Machine-learning estimates, not calculations

According to surrogate r2SCAN+rVV10, SmRh(110) (Pm-3m) on ZrSiS(001) (P4/nmm) has a work of separation of 1.7 J m-2.
According to surrogate r2SCAN+rVV10, Ba3SnO(100) (Pm-3m) on AlP(100) (F-43m) (remark: this method failed a lab check: work of separation) has a work of separation of 2.1 J m-2.
At the surrogate r2SCAN+rVV10 level, P63/mmc Cr2AlC(0001) on Pbcn V2C(110) shows a work of separation of 5.1 J m-2.
At the surrogate r2SCAN+rVV10 level, P-31m SrSb2O6(11-20) on P212121 BaSiO3(001) shows a work of separation of 1.4 J m-2.